- Sr3YAg4 (P4/mmm): ML-DFT (r2SCAN) interband part of Im ε(ω) at a photon energy of 2 eV 6.9
- RbAmMo2O8 (I-4, No. 82): ML-DFT (r2SCAN) energy of the next same-spin conduction band above the lowest conduction band 1.22 eV
- VIr2Ni (Ama2, No. 40): ML-DFT (r2SCAN) R(450 nm) 68.6 %
- CaGe2As2 (R-3m, No. 166): ML-DFT (r2SCAN) vibrational free energy F_vib at T = 100 K 22.8 meV atom⁻¹
- Na2TlRhO4 (P2/m, No. 10): ML-hybrid DFT (HSE06) estimated minimum direct band gap 2.22 eV
- Ca2NiOsO6 (P-3m1, No. 164): ML-r2SCAN+U lowest plasmon energy 1.3 eV
- yttrium oxyfluoride (R-3m, No. 166), point defect La_Y, in the growth that favours it most: ML-r2SCAN with HSE06 band edges (remark: further charges may be stable) formation energy E_f of the defect with charge 0 for a Fermi level at the top of the valence band 0.98 eV
- Ba2Zn5Al3 (P6/mmm, No. 191): ML-DFT (r2SCAN) avg. Im ε_inter for λ from 800 to 2500 nm 37.1
- Au12H10S2 (P2_1/c, No. 14): ML-r2SCAN with spin–orbit coupling spin-splitting strength α in the conduction band 0.0000 eV Å
- MgNi5Cu2 (I4/mmm): ML-DFT (r2SCAN) Pugh's ratio B/G 2.29
- Na3Co2H9 (P6_3/mmc, No. 194): ML-DFT (r2SCAN) hole DOS mass mdh 34.2 m_e
- ScAuAg6 (Fm-3m, No. 225): ML-DFT (r2SCAN) interband part of Im ε(ω) at a photon energy of 1.25 eV 27.4
- Ca3Y (P6_3/mmc, No. 194): ML-DFT (r2SCAN) spectral width of the hyperbolic regime 0.000 eV
- Ca2As3P7O7 (P-62m, No. 189), at 300 K: ML-DFT (r2SCAN) heat-capacity-weighted relative anharmonic linewidth (% of phonon frequency) 4.27
- Ca2Mn3Ga9 (C2/c, No. 15): ML-DFT (r2SCAN) min. plasma freq. 2.19 eV
- Zr2Ir12Si7 (P-3, No. 147): ML-DFT (r2SCAN) interband part of Im ε(ω) at a photon energy of 0.5 eV 35.9
- HfMnPbN2Cl8 (R-3m, No. 166): ML-r2SCAN+rVV10 electron effective mass in the ab plane 7.2 m_e
- HgAl2S4 (I-4): ML-r2SCAN+rVV10 and r2SCAN maximum longitudinal piezoelectric voltage coefficient g33* 74 mV m/N
- Y2NbAuAl4 (Amm2, No. 38): ML-DFT (r2SCAN) ε2 at 633 nm 20.4
- Sr24CrW7O48 (Fm-3m, No. 225): ML-hybrid DFT (HSE06) volume per atom 15.4 Å3/atom
- double perovskite NaCa2IO6: ML-r2SCAN shifted to the HSE06 gap direct absorption coefficient at 589 nm 0.0 per μm
- K4Si3Ge9Sb4O36 (Ima2, No. 46): ML-DFT (r2SCAN) max. polar LO freq. 1047 cm-1
- BaSrMg7O9 (C2, No. 5): ML-hybrid DFT (HSE06) optical reflectivity at photon energies below Eg 0.076
- KRb2PuO5 (C2/c, No. 15): ML-DFT (r2SCAN) volumetric mass density 5.20 g/cm3